Estimated by a model fitted to DFT

beta-Ga2O3 in C2/m, nearest-neighbour configuration of an extra O atom between lattice sites and the F_i defect by surrogate HSE06 (remark: shallow levels aren't counted) -> +2/+1 level, VBM-referenced 0.2 eV
rutile GeO2, Ge monovacancy immediately neighbouring Zr on the Ge sublattice by surrogate HSE06 (remark: shallow levels aren't counted) -> transition level above valence band (-1/-2) 1.79 eV
baddeleyite-type HfO2, Re atom occupying a Hf site next to an extra, interstitial Cu atom by surrogate HSE06 (remark: shallow levels aren't counted) -> -1/-2 thermodynamic level (from VBM) 5.02 eV
rhombohedral LaAlO3, N substituting for O and the Cl interstitial on neighbouring sites by ML-estimated HSE06 -> energy released by the reaction N_O(+1) + Cl_i(+1) → N_O–Cl_i(+2) 1.12 eV
α-quartz SiO2, B occupying one Si site and the As_Si substitutional defect side by side by surrogate HSE06 -> charge-conserving binding energy for As_Si(+1) + B_Si(0) → As_Si–B_Si(+1) 0.28 eV
monoclinic ZrO2 in P21/c, extra, interstitial nickel atom beside substitutional indium on the zirconium sublattice by estimated HSE06 (remark: shallow levels aren't counted) -> 0/-1 level, VBM-referenced 3.42 eV
4H-SiC, Be_Si-Co_i pair by ML-estimated HSE06 (remark: shallow levels aren't counted) -> +1/0 ionization level above the VBM 0.63 eV
rutile SnO2, F on O's site next to Si on Sn's site by estimated HSE06 (remark: shallow levels aren't counted) -> transition level below conduction band (+2/+1) 2.73 eV
zinc-blende GaP in F-43m, indium atom occupying a gallium site next to a N_i interstitial by surrogate HSE06 -> binding energy for E_F pinned at mid-gap 0.06 eV
zinc-blende BAs, Sc_B substitution paired with tantalum replacing a boron atom by ML-estimated HSE06 -> energy lowering upon pairing, Sc_B(0) + Ta_B(0) → Sc_B–Ta_B(0) 0.19 eV
zinc-blende AlAs in F-43m, W_Al substitution next to Zn at an Al site by ML-predicted HSE06 (remark: shallow levels aren't counted) -> 0/-1 level below the conduction band minimum 0.33 eV
wurtzite AlN, nearest-neighbour pair of Sn on the Al sublattice and Li at an interstitial site by estimated HSE06 -> Fermi-level-dependent binding energy at the valence band's top -0.5 eV
crystalline InGaZnO4, with Ga and Zn ordered in rows, 1NN complex of a single Zn atom replacing Ga with the Al-on-Zn substitution by estimated HSE06 (remark: shallow levels aren't counted) -> ε(+1/0) referenced to the valence band edge 0.27 eV
wurtzite ZnO in P63mc, In_Zn substitutional defect immediately neighbouring Nb occupying one Zn site by ML-HSE06 -> binding energy for In_Zn(+1) + Nb_Zn(+1) → In_Zn–Nb_Zn(+2) -0.4 eV
germanium, tellurium replacing a germanium atom beside an Al_Ge substitution by estimated HSE06 -> complex binding energy for total charge +1 0.84 eV
zinc-blende ZnSe, mobile interstitial As [0] by surrogate r2SCAN -> long-range migration barrier 0.52 eV
Al2O3, W_Al with a neighbouring V_Al in the 0 charge state, corundum by ML-r2SCAN -> migration barrier 2.93 eV
rock-salt MgO, vacancy-mediated Se_O (V_O partner) [+2] by ML-r2SCAN -> diffusion barrier 3.22 eV
zinc-blende GaAs in F-43m, B on Ga's site next to Ba on Ga's site by ML-estimated HSE06 -> binding energy (positive if they attract) (between neutral defects) 0.55 eV
bixbyite In2O3, Br in place of one O atom next to substitutional Ge on the In sublattice by surrogate HSE06 -> pair binding energy (Br_O(+1) + Ge_In(+1) → Br_O–Ge_In(+2)) -0.22 eV
ZrSiO4 in I41/amd, Fe migration by the interstitial mechanism, zircon-type, charge +1 by surrogate HSE06 -> energy barrier for diffusion (excluding formation) 0.43 eV
zinc-blende InP, complex of Re at an In site and a F atom at an interstitial site by ML-HSE06 (remark: shallow levels aren't counted) -> ε(0/-1) measured down from the conduction band edge 0.07 eV
rock-salt TiC, C-site W with an adjacent C vacancy by ML-predicted r2SCAN -> migration energy 4.56 eV
wurtzite GaN in P63mc, single Y atom replacing Ga and one Ge atom in place of a host Ga atom on neighbouring sites by ML-HSE06 -> binding energy with the Fermi level at the valence band's top 0.06 eV
bulk 2H-WSe2, Be_W-F_Se pair by ML-HSE06 -> binding energy (positive if they attract) (Fermi level at mid-gap) 1.8 eV
HfSiO4 in I41/amd, migration of interstitial nitrogen, zircon-type, charge -1 by surrogate r2SCAN -> migration barrier 1.18 eV
LiTaO3 in R3c, Co in interstitial configuration with charge 0, rhombohedral by ML-r2SCAN -> migration enthalpy 0.73 eV
anatase TiO2, vacancy of O next to interstitial Mn by ML-predicted HSE06 -> charge-neutral pair binding energy 0.36 eV
litharge-type SnO, nearest-neighbor pair of K on the Sn site and a C atom occupying an O site by surrogate HSE06 -> binding energy (positive if they attract) (C_O(+4) + K_Sn(-1) → C_O–K_Sn(+3)) 1.64 eV
bulk hexagonal BN, complex of tin on the boron site and interstitial hydrogen by ML-estimated HSE06 (remark: shallow levels aren't counted) -> distance of the +2/0 level below the conduction band 4.24 eV
Y2O3, Co interstitial carrying total charge 0, bixbyite by ML-estimated r2SCAN -> kinetic barrier to long-range diffusion 0.79 eV
α-BeO, complex of a vacant Be site and interstitial Ni by ML-predicted HSE06 -> complex binding energy for total charge +2 2.04 eV